Estimated by a model fitted to DFT

With ML-estimated HSE06, we obtain for the 1NN complex of Pd occupying one C site with the B-on-C substitution in diamond an energy lowering upon pairing, B_C(-1) + Pd_C(-1) → B_C–Pd_C(-2) of -1.05 eV.

Calculations on Ag substituting for Al with a vacancy left by a missing O atom as its nearest neighbour in alpha-Al2O3 (R-3c) with ML-HSE06 (remark: shallow levels aren't counted) yield an energy of the +1/0 transition above the valence band top of 1.17 eV.

Calculations on Ti(i)(+1) in zinc-blende InP with ML-estimated r2SCAN yield a migration energy of 1.27 eV.

With ML-predicted HSE06, we obtain for the La_Al-V_N complex in wurtzite AlN (P63mc) a complex binding energy, La_Al(0) + v_N(+2) → La_Al–v_N(+2) of 1.95 eV.

With ML-estimated HSE06, we obtain for Mo interstitial carrying total charge +4 in SnO2 (rutile) a migration barrier of 1.44 eV.

With surrogate HSE06, we obtain for P occupying one C site with substitutional Co on the Si site as its nearest neighbour in 4H-SiC (remark: shallow levels aren't counted) a +2/+1 level, VBM-referenced of 0.2 eV.

With ML-HSE06, we obtain for Mn replacing a Hf atom next to Si replacing a Hf atom in monoclinic HfO2 a complex binding energy for total charge +3 of 0.34 eV.

Calculations on tellurium substituting for oxygen next to interstitial nitrogen in rutile GeO2 (P42/mnm) with ML-HSE06 (remark: shallow levels aren't counted) yield a thermodynamic +5/+3 level above the valence band of 0.34 eV.

With ML-HSE06, we obtain for the first-neighbour pair formed by a single Al atom replacing Zr and Si occupying one Zr site in monoclinic ZrO2 a binding energy for all-neutral constituents of 0.79 eV.

Calculations on a single Mn interstitial with a single H interstitial as its nearest neighbour in β-Ga2O3 with estimated HSE06 yield a binding energy for all-neutral constituents of 0.23 eV.

With ML-estimated HSE06, we obtain for zirconium in place of one silicon atom beside tantalum in place of one silicon atom in beta-Si3N4 a reaction energy gain for Ta_Si(0) + Zr_Si(-1) → Ta_Si–Zr_Si(-1) of 1.13 eV.

With surrogate HSE06, we obtain for a Zr atom occupying a Hf site paired with a Cu atom at an interstitial site in zircon-type HfSiO4 a neutral complex dissociation energy of 0.98 eV.

With surrogate r2SCAN, we obtain for La interstitial with charge +3 in rhombohedral LiTaO3 a hopping barrier for long-range diffusion of 3.06 eV.

Calculations on the first-neighbour pair formed by Sr on the Ga sublattice and the Li-on-Ga substitution in wurtzite GaN with ML-HSE06 (remark: shallow levels aren't counted) yield a transition level above valence band (0/-2) of 1.38 eV.

Calculations on the 1NN complex of Ge substituting for Hf with a single Zn atom replacing Hf in Hf0.5Zr0.5O2 in hafnia's polar orthorhombic form, with Hf and Zr in alternate (001) planes with estimated HSE06 yield a pair binding energy (Ge_Hf(-2) + Zn_Hf(-2) → Ge_Hf–Zn_Hf(-4)) of -0.17 eV.

Calculations on a complex of Ga substituting for Si and a Li atom occupying a Si site in α-quartz SiO2 with ML-estimated HSE06 (remark: shallow levels aren't counted) yield a transition level above valence band (-2/-3) of 4.68 eV.

With surrogate HSE06, we obtain for substitutional N on the Si sublattice next to a Mn_i interstitial in diamond cubic Si (Fd-3m) a binding energy (positive if they attract) (Fermi level at the valence band's top) of 0.99 eV.

With ML-r2SCAN, we obtain for the -2 state of O_As with a neighbouring V_As in GaAs (F-43m) (zinc-blende) an energy barrier for diffusion (excluding formation) of 2.84 eV.

With estimated HSE06, we obtain for F at a site normally held by Ge next to Sb at a site normally held by Si in zinc-blende SiGe (an ordered alloy) an energy released by the reaction F_Ge(+1) + Sb_Si(+1) → F_Ge–Sb_Si(+2) of 0.92 eV.

With ML-predicted HSE06, we obtain for Be in place of one In atom paired with a Cu interstitial in bixbyite In2O3 (Ia-3) a Fermi-level-dependent binding energy at the conduction band's bottom of 1.3 eV.

With estimated r2SCAN, we obtain for the +3 state of diffusing Sb interstitials in ZnTe (zinc-blende) a migration barrier of 1.09 eV.

Calculations on the nearest-neighbour pair of a single Ti atom replacing Be and the F interstitial in wurtzite BeO (P63mc) with ML-predicted HSE06 yield a fixed-charge binding energy (q = +1) of 2.44 eV.

Calculations on Sc-site Sr with an adjacent Sc vacancy carrying total charge -4 in bixbyite Sc2O3 with ML-predicted r2SCAN yield a migration barrier of 2.66 eV.